orthorhombic Y₂Ba₇Se₁₇ in #50 by ML-r2SCAN and r2SCAN+rVV10 -> ionic contribution to the dielectric constant 7.2
triclinic TiSnCs₂O₄ in #1 by ML-r2SCAN meta-GGA -> predicted E_gap with SO coupling 3.15 eV
trigonal TaScN₂ in #156 by ML-r2SCAN meta-GGA -> magnetic moment per atom 0.000 μ_B/atom
Ti5Ir in Cmcm by ML-r2SCAN meta-GGA -> density 7.28 g/cc